Machine-learning estimates, not calculations

Lu$_{2}$Si$_{2}$O$_{7}$(110) grown on NaRhO$_{2}$(10$\bar{1}$4) / ML-estimated r2SCAN+rVV10 / W$_{sep}$: 1.2 J m⁻²
P6/mmm ZrB2(0001) on Fm-3m ZrO2(111) / ML-estimated r2SCAN+rVV10 (remark: this method failed a lab check: work of separation) / W$_{sep}$: 2.3 J m⁻²
Ru$_{2}$B$_{3}$(10$\bar{1}$0) grown on RuAl(110) / ML-estimated r2SCAN+rVV10 / W$_{sep}$: 5 J m⁻²
P4/mmm FePt(101) on P-31m CaSb2O6(10-11) / ML-estimated r2SCAN+rVV10 (remark: this method failed a lab check: work of separation) / W$_{sep}$: 1.4 J m⁻²